These notes report only estimates from a machine-learned model of what the named methods would give, not calculations or measurements. Some random noise has been added.

Applied to Zn on the Ge sublattice placed at the Ni3Si (Cu3Au type)-on-Ge(111) interface (remark: an idealized interface), ML-predicted r2SCAN gives the dopant segregation energy (best interface site relative to the semiconductor interior, negative if the interface is preferred) as -0.94 eV.
This section concerns an interstitial O atom bound to the dopant-decorated vacancy B4V in Si (remark: all defects neutral), whose interstitial-to-cluster binding energy in ML-predicted HSE06 is about 2.01 eV.
If you need the segregation energy per dopant atom for a single Ta interstitial at the buried interface of Li-covered SiGe(001) (remark: an idealized interface), ML-predicted r2SCAN gives -1.9 eV.
Applied to the Bi(0001)/anti-anatase-type Mo2N(100) junction incorporating C at an areal density of 11.2 nm^-2 (remark: not checked against measurements), ML-predicted r2SCAN gives the impurity-modified work of separation as 0.1 J/m².
